Surrogate-model predictions

formula  space group  case  method  result
Si2N2O  Cmc21  interstitially diffusing P carrying total charge +3, orthorhombic  ML-predicted HSE06  migration energy 1.37 eV
fluorite CeO2  -  lithium atom at an interstitial site beside tantalum replacing a cerium atom  surrogate HSE06  binding energy (positive if they attract) (Fermi level at mid-gap) 0.3 eV